Machine-learning estimates for known or invented materials

With ML-r2SCAN+rVV10, we obtain for Fm-3m BaO(100) on P63/mmc BN(0001) (remark: this method failed a lab check) a work of separation (WoS) of 0.34 J m-2.

Calculations on Fm-3m Co2FeSi(110) on F-43m BAs(111)B with ML-r2SCAN+rVV10 (remark: this method failed a lab check) yield a work of separation (WoS) of 2.48 J m-2.

Calculations on a tetragonal ZrO₂ (100)/tetragonal Zn₃P₂ (001) junction with ML-r2SCAN+rVV10 (remark: this method failed a lab check) yield a work of separation (WoS) of 1.08 J m-2.

With ML-r2SCAN+rVV10, we obtain for Immm V3B4(112) on P-3m1 CaZn2P2(0001) (remark: this method failed a lab check) a work of separation (WoS) of 1.71 J m-2.

With ML-r2SCAN+rVV10, we obtain for a tetragonal NbPd₃ (001)/hexagonal Pd₂Si (112̄1) junction, coincidence cell 4 (remark: this method failed a lab check) a work of separation (WoS) of 3.94 J m-2.

With ML-r2SCAN+rVV10, we obtain for a cubic DyH₂ (111)/orthorhombic BiF₃ (010) junction (remark: this method failed a lab check) a work of separation (WoS) of 1.76 J m-2.

With ML-r2SCAN+rVV10, we obtain for a W (100) (Im3̄m)/monoclinic MoO₂ (100) junction, coincidence cell 4 (remark: this method failed a lab check) a work of separation (WoS) of 3.50 J m-2.

Calculations on P2/c MgWO4(11-1) on F-43m CdSe(110) with ML-r2SCAN+rVV10 (remark: this method failed a lab check) yield a work of separation (WoS) of 0.34 J m-2.

With ML-r2SCAN+rVV10, we obtain for F-43m BN(110) on Cmcm YGe3(001) (remark: this method failed a lab check) a work of separation (WoS) of 0.90 J m-2.

With ML-r2SCAN+rVV10, we obtain for a hexagonal Ti₂AlN (0001)/orthorhombic SrSi₆N₈ (110) junction (remark: this method failed a lab check) a work of separation (WoS) of 3.75 J m-2.

With ML-r2SCAN+rVV10, we obtain for I4/mmm Na4OI2(001) on Pbca HfO2(001) (remark: this method failed a lab check) a work of separation (WoS) of 0.44 J m-2.

Calculations on a rhombohedral PdCoO₂ (0001)/trigonal SrGeTeO₆ (0001) junction with ML-r2SCAN+rVV10 (remark: this method failed a lab check) yield a work of separation (WoS) of 1.37 J m-2.

Calculations on a cubic PtIn₂ (111)/monoclinic MnPS₃ (001) junction, coincidence cell 2 with ML-r2SCAN+rVV10 (remark: this method failed a lab check) yield a work of separation (WoS) of 0.33 J m-2.

Calculations on a TiO₂ (100) (P4₂/mnm)/tetragonal Cu₂ZnGeS₄ (110) junction with ML-r2SCAN+rVV10 (remark: this method failed a lab check) yield a work of separation (WoS) of 0.47 J m-2.

Calculations on a cubic GaAs (111)B/cubic Cu₂O (111) junction with ML-r2SCAN+rVV10 (remark: this method failed a lab check) yield a work of separation (WoS) of 1.41 J m-2.

With ML-r2SCAN+rVV10, we obtain for a hexagonal Ti (0001)/tetragonal TmOI (001) junction (remark: this method failed a lab check) a work of separation (WoS) of 0.59 J m-2.

With ML-r2SCAN+rVV10, we obtain for a cubic AuZn (110)/hexagonal Nb₃S₄ (112̄0) junction (remark: this method failed a lab check) a work of separation (WoS) of 1.26 J m-2.

Calculations on a hexagonal LiO (112̄0)/tetragonal AlInP₂ (112) [zincblende (110)] junction with ML-r2SCAN+rVV10 (remark: this method failed a lab check) yield a work of separation (WoS) of 1.56 J m-2.

Calculations on a cubic Pt (110)/orthorhombic ScAlN₂ (010) [wurtzite (10-10)] junction with ML-r2SCAN+rVV10 (remark: this method failed a lab check) yield a work of separation (WoS) of 3.12 J m-2.

Calculations on an orthorhombic Pd₂B (101)/trigonal V₆C₅ (0001) junction with ML-r2SCAN+rVV10 (remark: this method failed a lab check) yield a work of separation (WoS) of 3.81 J m-2.

With ML-r2SCAN+rVV10, we obtain for Pnma TiSi(210) on Pa-3 MgTe2(110) (remark: this method failed a lab check) a work of separation (WoS) of 1.10 J m-2.

With ML-r2SCAN+rVV10, we obtain for a trigonal MgCl₂ (0001)/orthorhombic InI (010) junction (remark: this method failed a lab check) a work of separation (WoS) of 0.18 J m-2.

With ML-r2SCAN+rVV10, we obtain for a tetragonal InGaSb₂ (100) [zincblende (110)]/trigonal SiO₂ (101̄0) junction, coincidence cell 3 (remark: this method failed a lab check) a work of separation (WoS) of 1.42 J m-2.

With ML-r2SCAN+rVV10, we obtain for a hexagonal TaB₂ (0001)/orthorhombic SrCaSn (101) junction (remark: this method failed a lab check) a work of separation (WoS) of 2.40 J m-2.